Machine-learning estimates, not calculations

| compound | theory | remark | work of separation [J/m2] |
|---|---|---|---|
| MoP₂(010)/ScSe(100) | ML-predicted r²SCAN+rVV10 | - | 1.41 |
| InTe(100)/tetragonal GeO₂(100) | ML-predicted r²SCAN+rVV10 | this method failed a lab check: work of separation | 0.52 |
| Mo₃Ge(100)/GaGeTe(0001) | ML-predicted r²SCAN+rVV10 | this method failed a lab check: work of separation | 1.46 |
| CaO₂H₂(0001)/YPO₄(100) | ML-predicted r²SCAN+rVV10 | - | 0.53 |
| RbGeI₃(100)/ZnIn₂Se₄(100) | ML-predicted r²SCAN+rVV10 | - | 0.56 |
| Yb(111)/MoSi₂(101) | ML-predicted r²SCAN+rVV10 | - | 2.61 |
| Pm-3m NbRh3(100) on Fd-3m Ti2C(100) | ML-predicted r²SCAN+rVV10 | - | 4.28 |
| ZrSi₂(021)/TiTc(100) | ML-predicted r²SCAN+rVV10 | - | 4.99 |
| TiAl(101) on LiTaO3(11−20) (lithium niobate structure) | ML-predicted r²SCAN+rVV10 | this method failed a lab check: a work of adhesion's change between two substrates | 2.08 |
| WTe₂(001)/CaTi₂O₄(010) | ML-predicted r²SCAN+rVV10 | - | 0.78 |
| PtAs₂(110)/SnF₃(110) | ML-predicted r²SCAN+rVV10 | - | 0.63 |
| LuIr₂(100)/Nb₃Ge(110) | ML-predicted r²SCAN+rVV10 | - | 5.36 |
| F-43m TiCoSb(100) on P4/nmm BiOBr(001) | ML-predicted r²SCAN+rVV10 | - | 0.88 |
| I4/mmm La2BiO2(101) on F-43m BN(100) | ML-predicted r²SCAN+rVV10 | this method failed a lab check: work of separation | 1.7 |
| P-3m1 CaI2(0001) on P63/mmc Li3As(0001) | ML-predicted r²SCAN+rVV10 | - | 0.23 |
| KDyS₂(0001)/Ca₃GeO(110) | ML-predicted r²SCAN+rVV10 | - | 0.41 |